crystal	symmetry	theory	result
Ge0.03125Si0.96875–Ge heterointerface, pseudomorphic on Si0.9375Ge0.0625(001)	-	ML-HSE06+SOC	estimated second layer's gap 0.49 eV
Sc2GaF9	P-3m1	ML-r²SCAN	gap slope with pressure 64 meV/GPa
Ti5VMn6	Immm	ML-r²SCAN	absorption of a small sphere in water (400 to 700 nm) 11 μm²/μm³
Cs4K2Ca5B2Sb8	P-1	ML-r2SCAN+rVV10	distance to the next conduction band 0.1 eV
Cs6SbO5Cl	F-43m	ML-HSE	estimated band gap with spin-orbit coupling 2.9 eV
Rb3Sr3Sb2As2Au6	P-1	ML-r2SCAN+rVV10	vibrational free energy (200 K) -30 meV/atom
SrFe	Fd-3m	ML-r²SCAN	reflectance (550 nm) 49 %
Cd4Ga6O12S	I-43m	ML-r²SCAN	largest shear d 6 pC/N
Sr2Mg5Au4	Fmmm	ML-r²SCAN	density 6.8 g/cm³
Y3Pd3In	Cmcm	ML-r²SCAN	net magnetic moment 0.00 μB per atom
RuMo6Se8	R-3	ML-r2SCAN+rVV10	cohesive energy 4.7 eV/atom
La4NOS2	P2/m	ML-r²SCAN	daylight through a 10 nm film 84 %
CaY2TiO6	P-42m	ML-r²SCAN	hydrostatic bulk modulus 136 GPa
Ba2AmS6	P42/nmc	ML-r2SCAN+rVV10	cohesive energy 4.6 eV/atom
Eu2Tc2O7	Fd-3m	ML-r²SCAN	vibrational free energy (50 K) 61 meV/atom
BaCoGe3	I4mm	ML-r²SCAN	permittivity at 633 nm (ε1) -1